Estimates, from a fitted model

Pb0.31Cd0.69F2 is described by an ML-estimated index of refraction of 1.6.

Rb2HgC4O4 is described by an ML-estimated index of refraction of 1.8.

Sr2P2H8Se3O12 is described by an ML-estimated index of refraction of 1.7.